Surrogate-model predictions

{"formula": "bulk 2H-WS2", "case": "O on the S site next to Ti replacing a W atom", "xc": "ML-HSE06", "pair binding energy (O_S(0) + Ti_W(0) → O_S–Ti_W(0)) [eV]": 0.41}